# Output of a DFT surrogate

When Pt5Ga3 on AlGaSb2(001) is calculated with ML-r²SCAN with HSE06 band edges (remark: this method failed a lab check), the φBn is 0.50 eV.